Estimates from a network trained on simulations for materials that may not exist.

ML-r²SCAN run on Fe2BaTeN2 (space group P4/mbm) finished: second-order elastic constant C33 = 78 GPa
ML-r²SCAN run on NScGe (space group P4/nmm) finished: second-order elastic constant C33 = 292 GPa
ML-r²SCAN run on SrHfTe3O9 (space group I4/mmm) finished: second-order elastic constant C33 = 95 GPa
ML-r²SCAN run on AlMgK2Ge2 (space group P-4m2) finished: second-order elastic constant C33 = 33 GPa
ML-r²SCAN run on RhSr2SbO6 (space group P2_1/c) finished: second-order elastic constant C33 = 265 GPa
ML-r²SCAN+rVV10 run on MgMoO6Sn (space group R3) finished: second-order elastic constant C33 = 170 GPa
ML-r²SCAN run on ZnTa5LaGe2B3 (space group P4/nmm) finished: second-order elastic constant C33 = 238 GPa
ML-r²SCAN run on Co4Zn2Cu2Eu3 (space group P-3m1) finished: second-order elastic constant C33 = 89 GPa